Estimates, from a fitted model

# ML-estimated forbidden gap [eV]; ML-estimated Debye temperature Θ_D [K]
Ba2NdTaO6 (C2/m) | 4.4 345
Sr1.612Ba0.2F2.618Br (P-3m1, #164) | 7.4 287
CoC2I2N2 | 2.9 161
KEuGeSe4 | 1.4 164
NbO8P2Rb2 (Pnma) | 3.9 313
HfCd6O8 | 2.7 344
CsLaTe3O8 | 3.5 227
Rb4Ge3Au6O17 (Cc) | 2.5 225
NaNd2TlS4 | 2.4 230
SrMoO3(SiO3) | 3.3 437
Sc2As3BO12 | 5.3 465
CdS1.99O0.01 | 2.3 266
Ba2.8Sr0.2La3B5O15 | 5.8 366
Nd2W4O11 | 1.0 383
KBi0.3Sb0.7Se2 (P-1) | 1.0 168